Predictions of a model fitted to DFT for real and hypothetical materials

When SrBe2P2 [I4/mmm] is calculated with ML-r2SCAN, the universal anisotropy index is 1.11.

When trigonal Mn5In2Fe5Rh3O30 [P3m1, no. 156] is calculated with ML-r²SCAN+U, the universal anisotropy index is 0.119.

We ran ML-r2SCAN on monoclinic NaZrTa2Sn4Ru9 [C2/m, no. 12] and found that its universal anisotropy index is 0.209.

When tetragonal VRhCu2 [I4/mmm, no. 139] is calculated with ML-r2SCAN, the universal anisotropy index is 1.86.

We ran ML-r2SCAN on cubic Ca16Al3Ga4Sn [F-43m, no. 216] and found that its universal anisotropy index is 0.132.

When hexagonal Ge4Mo3N9 [P63/mmc, no. 194] is calculated with ML-r2SCAN, the universal anisotropy index is 3.5.

When hexagonal CsY2NpIn2I7 [P63/mmc, no. 194] is calculated with ML-r²SCAN+rVV10, the universal anisotropy index is 0.60.

When BaCaPd2Co [I-4m2] is calculated with ML-r2SCAN, the universal anisotropy index is 0.64.

When monoclinic Ag2PdF4 [P21/c, no. 14] is calculated with ML-r2SCAN, the universal anisotropy index is 2.14.

When tetragonal HfSn4Ni3 [P4/mmm, no. 123] is calculated with ML-r2SCAN, the universal anisotropy index is 0.49.

When triclinic Mn3Te2S2 [P-1, no. 2] is calculated with ML-r2SCAN, the universal anisotropy index is 1.11.

We ran ML-r2SCAN on trigonal YNaZnF6 [P-31c, no. 163] and found that its universal anisotropy index is 0.76.

When monoclinic Ca9Al4 [C2/m, no. 12] is calculated with ML-r2SCAN, the universal anisotropy index is 1.16.

We ran ML-r2SCAN on rhombohedral AlSi8As [R3m, no. 160] and found that its universal anisotropy index is 0.238.

When orthorhombic SrTi4Rh5 [Pca21, no. 29] is calculated with ML-r2SCAN, the universal anisotropy index is 0.42.

We ran ML-r2SCAN on RbSr2VO5 [P212121] and found that its universal anisotropy index is 0.160.

We ran ML-r2SCAN on monoclinic Sc2FeCoGe2C [Cm, no. 8] and found that its universal anisotropy index is 0.42.

We ran ML-r²SCAN+rVV10 on Tl2Ge2Te3 [C2/c] and found that its universal anisotropy index is 1.85.

We ran ML-r2SCAN on Sc4Ag3Al [P4/mmm] and found that its universal anisotropy index is 1.90.

We ran ML-r2SCAN on rhombohedral ZrAg2Zn9 [R-3m, no. 166] and found that its universal anisotropy index is 0.193.

When monoclinic MgZnHfO4 [P21/m, no. 11] is calculated with ML-r2SCAN, the universal anisotropy index is 1.98.

We ran ML-r2SCAN on triclinic Mg3Be6Ga6Au2O21 [P-1, no. 2] and found that its universal anisotropy index is 0.68.

When trigonal CaCoSi6 [P-3m1, no. 164] is calculated with ML-r2SCAN, the universal anisotropy index is 0.50.

When Mg11As4Se5 [I-4m2] is calculated with ML-r2SCAN, the universal anisotropy index is 0.51.

We ran ML-r²SCAN+rVV10 on hexagonal Ba10Si3Te9S7 [P63mc, no. 186] and found that its universal anisotropy index is 0.092.

We ran ML-r2SCAN on Ta2Fe2Ir3Rh [Pmmm] and found that its universal anisotropy index is 0.73.

We ran ML-r2SCAN on tetragonal ordered Hf0.5Zr4.5Ga [P4/mmm, no. 123] and found that its universal anisotropy index is 0.73.

When Ba3NiZn3 [C2/m] is calculated with ML-r2SCAN, the universal anisotropy index is 1.55.

When tetragonal Ta6VNb [I4/mmm, no. 139] is calculated with ML-r2SCAN, the universal anisotropy index is 0.048.

We ran ML-r2SCAN on orthorhombic Fr2O2H2SeCl4 [Cmc21, no. 36] and found that its universal anisotropy index is 0.43.

When hexagonal Ag3Au3Ru2 [P-62m, no. 189] is calculated with ML-r2SCAN, the universal anisotropy index is 0.57.

We ran ML-r2SCAN on orthorhombic Li2MgSc2Co3 [P21212, no. 18] and found that its universal anisotropy index is 0.61.